ML-r²SCAN gives Co18La2Ni6YZn9 (R-3m) a bulk modulus B of 138 GPa.
ML-r²SCAN gives AgAl3Ge3La6Si (Pmmm) a bulk modulus B of 65 GPa.
ML-PBEsol gives Au2ZrIn (Fm-3m) a bulk modulus B of 142 GPa.
ML-r2SCAN+rVV10 predicts that B2InMoNb (Cmcm) has a bulk modulus B of 163 GPa.
ML-r²SCAN predicts that CdAlSbSe (Pmn21) has a bulk modulus B of 52 GPa.
ML-r²SCAN gives Ra2AuN2 (R3m) a bulk modulus B of 39.5 GPa.
ML-r2SCAN+rVV10 gives C7H7N3 (Pca21) a bulk modulus B of 11.9 GPa.
ML-r²SCAN gives Cu2HfSn (P63/mmc) a bulk modulus B of 135 GPa.
ML-r²SCAN predicts that Al4MnS8Zn (P-4) has a bulk modulus B of 47.8 GPa.
ML-r²SCAN gives Al6Fe2In6Sb2Sr3 (P21/c) a bulk modulus B of 55 GPa.
ML-r2SCAN+rVV10 gives MnNTi (P4/mmm) a bulk modulus B of 170 GPa.
ML-r2SCAN+U predicts that AuMn2NdO12Te2 (P-1) has a bulk modulus B of 115 GPa.
ML-r²SCAN predicts that BaRh2Zn (R-3m) has a bulk modulus B of 78 GPa.
ML-r²SCAN gives Ni4Ir2Al2C (P4/mmm) a bulk modulus B of 242 GPa.
ML-r²SCAN predicts that B3C9Ge2InLa9 (Cmcm) has a bulk modulus B of 87 GPa.
ML-r²SCAN predicts that C2SnTiV2 (P63/mmc) has a bulk modulus B of 178 GPa.
ML-r²SCAN predicts that C3Ru2Ti (Immm) has a bulk modulus B of 311 GPa.
ML-r²SCAN gives Be2CdO4Zn (Pc) a bulk modulus B of 169 GPa.
ML-r²SCAN predicts that O5SiTiV2 (Pmc21) has a bulk modulus B of 159 GPa.
ML-r²SCAN gives Ga5Ti3 (P4/mmm) a bulk modulus B of 118 GPa.
ML-r²SCAN gives Co6Ge6P (P6/mmm) a bulk modulus B of 184 GPa.
ML-r²SCAN gives IK5O2Pd (P4/mmm) a bulk modulus B of 22.4 GPa.
ML-r²SCAN gives sodium tetrahydridogallate (Pnma) a bulk modulus B of 16.2 GPa.
ML-r2SCAN+rVV10 predicts that C2Ga2Nb3Ti (P3m1) has a bulk modulus B of 184 GPa.